# Approximate values from a learned model for possibly hypothetical materials (not calculations)

We ran ML-DFT-r2SCAN on caesium hexafluoroaluminate (Cs3AlF6) in R-3, #148 and found that its hole DOS effective mass is 28.2 m0.
We ran ML-DFT-r2SCAN on ordered Cs3Rb0.5Li0.5Ag9B4O13 in Cm, #8 and found that its Young's modulus E is 31.3 GPa.
We ran ML-DFT-r2SCAN on ScInGa in Cmcm and found that its predicted E_gap with SO coupling is 0.00 eV.
We ran ML-DFT-r2SCAN on La7Al4CuGe8P3 in Pmmm, #47 and found that its elastic stiffness C44 is 45.7 GPa.